Neural-network predictions for materials that may not exist.

Ge1 Li2 S4 Sr1 in I-42m, tetragonal by ML-r2SCAN, without spin-orbit coupling, over all directions → electron effective mass 0.5 mₑ
Al3 Cu1 P2 Te2 in P-4m2, tetragonal, neutral vacant copper site (Va(Cu)), μ_Cu at the Cu-rich limit by ML-r²SCAN → formation enthalpy 0.1 eV
BaSnO3/Ba0.5Sr0.5HfO3 on YLuO3(001) by an ML model of a dielectric-dependent hybrid + spin-orbit coupling (remark: this method failed a lab check) → VBM of BaSnO3 relative to Ba0.5Sr0.5HfO3 -0.2 eV
AlAs0.875P0.125/Al0.125Ga0.875P0.5Sb0.5 heterojunction, coherently strained to (001)-oriented AlP by ML-HSE06 + spin-orbit coupling (remark: this method failed a lab check) → VBM of AlAs0.875P0.125 relative to Al0.125Ga0.875P0.5Sb0.5 -1.1 eV
monolayer MoSSe (S side down) on Ir(100) by ML-r2SCAN+rVV10 → unrelaxed work of adhesion 1.9 J/m²
Ba2 Hg1 Se2 in P4/nmm, tetragonal by ML-r2SCAN+rVV10 → predicted E_gap 1.1 eV
YVO4 in I41/a by ML-r²SCAN → high-frequency dielectric constant ε∞ (r2SCAN) 4.6
C13H16BNO2 in C2/c, monoclinic by ML-r2SCAN+D4 → predicted E_gap 3.6 eV